## Ba4CoO6 (space group R-3c)
ML-r²SCAN+U results
formation energy: -2.4 eV per atom

## bismuth-II, single zirconium impurity atom
ML-r²SCAN+rVV10 results
solution energy E_sol (elemental solute reference): 0.2 eV

## orthorhombic Au1 Ca7 Mn1 P10 Pd4 (space group No. 71)
ML-DFT-r2SCAN results
B0: 82 GPa

## cubic Ag1 Ca2 In5 (space group No. 215)
ML-DFT-r2SCAN results
B0: 46 GPa